Learned estimates of DFT results for materials that may not exist:

When a film of Au(100) on LaNbO4(010) is calculated with ML-r²SCAN+rVV10 with HSE06 band edges (remark: this method failed a lab check), the n-type SBH is 1.75 eV.

When Sr2Y4Cu2SnAu8 (I-4) is calculated with ML-r2SCAN, the intraband plasma frequency is 2.89 eV.